Surrogate-model predictions for known or invented materials (not first-principles results):

[ML-r²SCAN+rVV10] interface between Pt(001) and rock salt-type HfC(001) (remark: this method failed a lab check): separation work = 3.70 J m⁻²
[ML-r²SCAN+rVV10] Na(110) on ZnAl2O4(001) (spinel structure) (remark: this method failed a lab check): separation work = 0.65 J m⁻²